Surrogate-model predictions for materials that may not exist:

## tetragonal HfO2(100)/AlF3(01-12) stack
ML-r²SCAN+rVV10 results
remark: this method failed a lab check
work of interfacial separation: 0.59 J m⁻²

## amorphous Fe-B-P alloy (13 at.% B and 4 at.% P, balance Fe)
ML-r2SCAN results
remark: a learned potential made the glass; the modulus is about 15% above a fully relaxed glass's
elastic modulus: 159 GPa